U4Al7Si5 in I4/mmm
functional: ML-r2SCAN
magnon bandwidth: 213 meV

KMnCl3 in Pnma
functional: ML-r²SCAN+U
Debye temperature: 270 K

CrO3 in R3c
functional: ML-r2SCAN
gap slope with pressure: -20 meV/GPa

Sr2Bi2O2Te3 in C2/m, at 300 K
functional: ML-r²SCAN+rVV10
lattice thermal conductivity (c): 0.97 W/(m K)